Machine-learning estimates, not calculations

crystal & theory & remark & work of separation (WoS) [J m⁻²] \\
\hline
cubic Ni$_3$Ge(100)/trigonal PtTe$_2$(0001) stack & surrogate r2SCAN+rVV10 & - & 2.48 \\
cubic Sc$_3$InN(100)/cubic SrF$_2$(110) stack & surrogate r2SCAN+rVV10 & this method failed a lab check: work of separation & 0.78 \\
tetragonal MnIr(101)/rhombohedral Bi(0001) stack & surrogate r2SCAN+rVV10 & - & 1.63 \\
Pm-3m LaPb3(111) on Pca21 HfO2(100) & surrogate r2SCAN+rVV10 & this method failed a lab check: work of separation & 0.86 \\
hexagonal HfB$_2$(10$\bar{1}$1)/hexagonal Tc(10$\bar{1}$1) stack & surrogate r2SCAN+rVV10 & - & 5.23 \\
P-6m2 ZrTe(10-11) on Fm-3m Li2Se(111) & surrogate r2SCAN+rVV10 & this method failed a lab check: work of separation & 0.68 \\
cubic Au(110)/orthorhombic Cu$_2$HgSiS$_4$(010) stack & surrogate r2SCAN+rVV10 & this method failed a lab check: work of separation & 0.92 \\
tetragonal FePt(001)/orthorhombic CaZrO$_3$(001) stack & surrogate r2SCAN+rVV10 & this method failed a lab check: work of separation & 2.03 \\